These calculated values have been blurred a little, so none is exact

Crystal  Space group  System  Method  Remark  Result
alpha-aluminum oxide  -  Y incorporated on the Al sublattice (Y_Al)  approximate DFT-HSE06  -  transition level ε(0/+1) measured from the VBM 0.22 eV
monoclinic HfO2  P21/c  S on O's site next to Si on Hf's site  approximate DFT-HSE06  some electrons of S_O–Si_Hf(-2) may be the host's own; a level of S_O–Si_Hf may be missing  transition level ε(−2/0) measured from the VBM 5.48 eV